Learned estimates of DFT results (not simulated directly)

Crystal; Method; Remark; Adhesion work (no more than twice the surface energy of the metal) [J/m²]
CuAu(101) in contact with S-terminated Ti2SC(0001) (211 MAX type); ML-r2SCAN+rVV10; this method failed a lab check; 1.6
In(101) on Y2O3(110) (bixbyite structure); ML-r2SCAN+rVV10; this method failed a lab check; 0.9
Al3Sc(111) on Nb-ended NbB2(0001) (aluminium diboride structure); ML-r2SCAN+rVV10; this method failed a lab check; 3.0
Al(111) in contact with Li2O(110) (antifluorite type); ML-r2SCAN+rVV10; this method failed a lab check; 1.1